Estimates, from a fitted model

ML-estimated resistivity [μΩ cm]
Sm2Co21B6, 73
Cu7 Os1 Y3, 50
SbC2, 58
B2 Ge1 Mn5, 153
Al1 Ni1 Sb1, 21.7
Ni3Si2S2, 51
Cr2 N1 Ti1, 57
Cd1 Gd1 Mn4, 123
hexagonal Pr1 Rh3 Si2 [P6/mmm, hexagonal], 32.1
La0.96Ce0.04HPd, 68
CsOs1.6Ru0.4O6, 442
Al4 Fe1 Si2 Sm2, 61
Ru3PtO6, 45.7
Er2 Mg1 Si3, 46.7
As1 Pt1, 44.1
B1 N1 V1, 52